Estimates, from a fitted model

Each compound, then its ML-estimated thermal conductivity κ [W m⁻¹ K⁻¹]
CrIrO5, 5.2
LiTaS3 (R3c, no. 161), 1.89
Mg2Ge0.12Si0.88 (Fm-3m, no. 225), 4.45
Cs3InCl6, 0.50
SrNi2Sb2, 21.7
LiCa2IO6, 2.31
In5Sb3Te3, 1.60
Mn3Si2Se6, 3.07